Calculated results with some random noise added

zinc-blende GaAs (F-43m), Ga on As's site next to Zn on Ga's site by approximate HSE → binding energy (positive if they attract) (Fermi level at the valence band's top) 0.28 eV
monoclinic HfO2 (P21/c), N on O's site next to N on O's site by approximate HSE → binding energy (positive if they attract) (N_O(0) + N_O(+2) → N_O–N_O(+2)) 3.29 eV
α-aluminum oxide (R-3c), Vac_Al-F_O pair by approximate HSE (remark: the host may rearrange around F_O–v_Al(+1); v_Al can rearrange into a lower defect) → binding energy (positive if they attract) (F_O(+1) + v_Al(0) → F_O–v_Al(+1)) 1.5 eV
cubic indium(III) oxide, F_i-Vac_In pair by approximate HSE (remark: v_In–F_i(-2) can rearrange into a lower defect; the host may rearrange around v_In–F_i(-2); v_In–F_i(-4) may not be converged; v_In–F_i can rearrange into a lower defect; at or just beyond a band edge in HSE06) → transition level below conduction band (-2/-4) -0.09 eV
wurtzite aluminum nitride, Ga_Al-Ca_Al pair by approximate HSE → binding energy (positive if they attract) (Ca_Al(0) + Ga_Al(0) → Ca_Al–Ga_Al(0)) 0.64 eV
molybdenum disulphide (MoS2) (P63/mmc), Li hopping between interstitial positions, bulk 2H, q = +1 by approximate r²SCAN → migration barrier (within the (0 0 1) plane) 0.53 eV
NiSi2 (Fm-3m), N migration by the interstitial mechanism, fluorite-type by approximate r²SCAN (remark: The final single points moved r2SCAN's barrier by +0.14 eV, so it depends on the k-points, or on which electronic state a run finds) → migration barrier (in all three dimensions) 0.19 eV
calcium fluoride (CaF2) (Fm-3m), O_F-La_Ca pair by approximate HSE (remark: the host may rearrange around La_Ca–O_F(+2); the host may rearrange around O_F(+2)) → binding energy (positive if they attract) (Fermi level at the host's own trapped hole's level) -0.86 eV
zirconium dioxide (ZrO2) (P21/c), Pt hopping between interstitial positions, monoclinic, q = 0 by approximate r²SCAN (remark: The lowest form's or the saddle's largest moves, in the smaller cell and then in HSE06, add up to over 0.8 Å, so HSE06's value is less sure) → migration barrier (within the (1 0 0) plane) 2.57 eV
wurtzite gallium(III) nitride, Ga_i-As_N pair by approximate HSE → binding energy (positive if they attract) (As_N(0) + Ga_i(+1) → As_N–Ga_i(+1)) 0.89 eV
4H-silicon carbide, Vac_Si-Vac_C pair by approximate HSE → transition level above valence band (0/-1) 2.09 eV
rutile germania, N_O-Ga_Ge pair by approximate HSE (remark: Ga_Ge–N_O(+3) has rearranged away from the named sites; the host may rearrange around N_O(+4)) → binding energy (positive if they attract) (Ga_Ge(-1) + N_O(+4) → Ga_Ge–N_O(+3)) 2.61 eV
cubic diamond (carbon), Be_C-As_C pair by approximate HSE → binding energy (positive if they attract) (As_C(+1) + Be_C(-1) → As_C–Be_C(0)) 1.92 eV
IGZO (InGaZnO4) (P2/m), Zn_Ga-Si_Ga pair, alloy in an ordered configuration by approximate HSE → binding energy (positive if they attract) (Fermi level at the conduction band's bottom) 0.53 eV
zinc-blende InP (F-43m), S on P's site next to a vacancy of P by approximate HSE → binding energy (positive if they attract) (Fermi level at the valence band's top) -0.75 eV
ordered Hf0.5Zr0.5O2 (Pc), Sr_Hf-C_O pair, alloy in an ordered configuration by approximate HSE → binding energy (positive if they attract) (C_O(-1) + Sr_Hf(-2) → C_O–Sr_Hf(-3)) -0.43 eV
diamond-cubic Ge (Fd-3m), interstitial H next to interstitial O by approximate HSE → binding energy (positive if they attract) (H_i(+1) + O_i(0) → H_i–O_i(+1)) 1.32 eV
yttrium aluminum garnet (Y3Al5O12) (Ia-3d), N hopping between interstitial positions, garnet, q = +3 by approximate HSE → migration barrier (in all three dimensions) 2.19 eV
silicon-I, Mn_i center by approximate HSE → transition level above valence band (+1/0) 0.43 eV
cubic Y2O3 (Ia-3), Zr on Y's site next to interstitial H by approximate HSE → binding energy (positive if they attract) (Zr_Y(-1) + H_i(-1) → Zr_Y–H_i(-2)) 0.32 eV
β-gallium(III) oxide (C2/m), Vac_Ga-Be_Ga pair by approximate HSE (remark: Be_Ga–v_Ga can rearrange into a lower defect) → transition level above valence band (-2/-3) 2.65 eV
bixbyite scandia, Vac_O-N_O pair by approximate HSE → transition level above valence band (0/-1) 4.56 eV
wurtzite zinc(II) oxide (P63mc), Li_Zn-Ag_Zn pair by approximate HSE → transition level above valence band (-1/-2) 1.88 eV
tetragonal stannous oxide, Vac_Sn-Vac_Sn pair by approximate HSE (remark: v_Sn–v_Sn(-4) may not be converged) → binding energy (positive if they attract) (v_Sn(-2) + v_Sn(-2) → v_Sn–v_Sn(-4)) -0.79 eV
beta-Si3N4 (P63/m), Al on Si's site next to B on Si's site by approximate HSE → binding energy (positive if they attract) (Al_Si(0) + B_Si(0) → Al_Si–B_Si(0)) 0.6 eV
boron nitride (BN) (P63/mmc), O hopping between interstitial positions, hexagonal, q = -2 by approximate r²SCAN → migration barrier (within the (0 0 1) plane) 0.32 eV
MgO (Fm-3m), Zn migration by the vacancy mechanism, rock-salt, on Mg's site, paired with a vacancy of Mg, charge -2 by approximate r²SCAN (remark: 1 of the search's elastic bands or relaxations gave no result, which could hide a lower path) → migration barrier (in all three dimensions) 2.34 eV
zinc telluride (ZnTe) (F-43m), Vac_Zn-Vac_Zn pair by approximate HSE (remark: v_Zn–v_Zn can rearrange into a lower defect) → binding energy (positive if they attract) (v_Zn(-1) + v_Zn(-1) → v_Zn–v_Zn(-2)) 0.62 eV
anatase TiO2 (I41/amd), Mg on Ti's site next to Y on Ti's site by approximate HSE → binding energy (positive if they attract) (Fermi level at the conduction band's bottom) -0.19 eV
CuAu-I ordered In0.5Ga0.5As, Vac_As-Sn_In pair, alloy in an ordered configuration by approximate HSE → binding energy (positive if they attract) (Sn_In(+1) + v_As(+1) + 2 e⁻ → Sn_In–v_As(0)) 0.1 eV
zinc(II) selenide (ZnSe) (F-43m), diffusion of Se-site S via Se vacancies, zinc-blende, q = +2 by approximate r²SCAN → migration barrier (in all three dimensions) 1.83 eV
LAO (LaAlO3) (R-3c), Pt hopping between interstitial positions, rhombohedral, q = 0 by approximate r²SCAN → migration barrier (in all three dimensions) 1.38 eV